Values estimated by a neural network for real and hypothetical materials (not simulated directly).

BaMg15Ti3Cu5Si8 (P-3m1, No. 164) by ML-r2SCAN -> interband ε2 (3 eV) 18
gallium arsenide (F-43m, No. 216), O-for-As substitution by ML-HSE06 (remark: further charges may be stable) -> transition level below conduction band (+1/0) 0.6 eV
Na6CdCl8 (Fm-3m, No. 225), Hf-for-Cd substitution by ML-r2SCAN with HSE06 band edges (remark: further charges may be stable) -> transition level below conduction band (0/-1) 0.2 eV
CaVO3 (Cmcm, No. 63) by ML-HSE06, on the structure from r2SCAN, of the electrons alone, at long wavelengths -> birefringence 0.09
C7H5ClN4O (C2, No. 5) by ML-r2SCAN+rVV10 -> elastic constant (C13) 13 GPa
Ge2V3Ni (R-3m, No. 166) by ML-r2SCAN -> colour CIELAB (L*) 78
HfAl2O5 (P2_1/c, No. 14) by ML-r2SCAN+U -> Young's modulus 299 GPa
CuMgO2 (Cmme) by ML-r2SCAN and HSE06 -> ionic permittivity 7
Ag3ZnMn8Se16 (R3m, No. 160) by ML-r2SCAN -> elastic constant (C13) 48 GPa
TaRhCu2 (I4/mmm, No. 139) by ML-r2SCAN -> interband ε2 (0.5 eV) 35
ScAuSn (F-43m, No. 216), Cr-for-Sc substitution, optimal growth conditions for forming the defect by ML-r2SCAN with HSE06 band edges (remark: further charges may be stable) -> formation energy with Fermi level at valence band top (charge -1) 0.9 eV
Zn3RhGa5 (P-62m, No. 189) by ML-r2SCAN -> width of hyperbolic range 0.00 eV
kappa-phase Zr9Mo4Co by ML-r2SCAN -> interband ε2 (1.25 eV) 44
Rb2TbGaSi4O12 (C2/c) by ML-HSE06 -> reflectance below the gap 0.055
Na2CoS2 (Ibam, No. 72) by ML-r2SCAN -> Debye temperature of the mean phonon frequency 339 K
CaNaPO4 (Cmcm, No. 63) by ML-r2SCAN -> electron Frohlich coupling 2.9
Ca2PN3 (Cmce, No. 64) by ML-r2SCAN -> electron polaron mass 1.0 m_e
AsP3 (P-1, No. 2) by ML-r2SCAN+rVV10 -> net magnetic moment 0.00 μB/atom
MoAs3Ru2Pt6 (C2/m, No. 12) by ML-r2SCAN -> rms Fermi velocity 3.1 ×10⁵ m/s
Fr2TaTiBr3F3 (P-1, No. 2) by ML-r2SCAN+U+rVV10 -> gap slope with pressure -15 meV/GPa
FeY6Br14 (Cmce) by ML-r2SCAN+rVV10 -> electron mass (along c) 11 m_e
Mg2(SO3)F2 (Pnma, No. 62) by ML-HSE06 -> reflectance below the gap 0.046
germanium disulfide (P6_3mc, No. 186) by ML-r2SCAN+rVV10 and r2SCAN -> strongest infrared line 210 cm-1
Zr(NH3)F4 (P-1, No. 2) by ML-r2SCAN+rVV10 -> gap slope with pressure -13 meV/GPa